Sr3U3V2Sb8 [P-1] by ML-DFT-r2SCAN → plasma frequency 1.21 eV
IrIn6Ge2 [P-62m] by ML-DFT-r2SCAN → plasma frequency 4.94 eV
Y2MgRh3 [P4/mmm] by ML-DFT-r2SCAN → plasma frequency 4.83 eV
Ca3IrIn [Fmmm] by ML-DFT-r2SCAN → plasma frequency 3.32 eV
ZrMo2Pd [P4/mmm] by ML-DFT-r2SCAN → plasma frequency 5.21 eV
MgIr4Ga3 [R-3m] by ML-DFT-r2SCAN → plasma frequency 5.53 eV
Mg2TiIr2 [P-3m1] by ML-DFT-r2SCAN → plasma frequency 4.50 eV
Hf4PdAl [I422] by ML-DFT-r2SCAN → plasma frequency 2.73 eV